Estimates for ideal, clean interfaces

BaCu4S3(010) covered by LaH2(111)
functional: surrogate r²SCAN+rVV10
remark: this method failed a lab check: work of separation
work of separation: 1.07 J/m²

Ag(111) covered by TbHg(110)
functional: surrogate r²SCAN+rVV10
work of separation: 2.1 J/m²

P42/mnm TaO2(100) on I-42d CuGaSe2(103)
functional: surrogate r²SCAN+rVV10
remark: this method failed a lab check: work of separation
work of separation: 0.82 J/m²

P-6m2 NbN(10-10) on Pmmn Cu3Al(100)
functional: surrogate r²SCAN+rVV10
work of separation: 2.15 J/m²